Surrogate-model predictions

Within ML-r²SCAN+rVV10, cubic HoTl(111) on a PbFCl-type CaHBr(001) substrate (remark: this method failed a lab check: work of separation) is found to have a W_sep of 0.37 J/m^2.
Fe(110) in contact with anatase-type TiO2(101) was studied in ML-r²SCAN+rVV10 (remark: this method failed a lab check: a work of adhesion's change between two substrates), where its W_sep equals 1.5 J/m^2.
Within ML-r²SCAN+rVV10, fcc Cu(100) on a monoclinic ZnV2O6(10-1) substrate (remark: this method failed a lab check: work of separation) is found to have a W_sep of 1.18 J/m^2.
orthorhombic Ba3P4(010) on a tetragonal BiOCl(001) substrate was studied in ML-r²SCAN+rVV10, where its W_sep equals 0.49 J/m^2.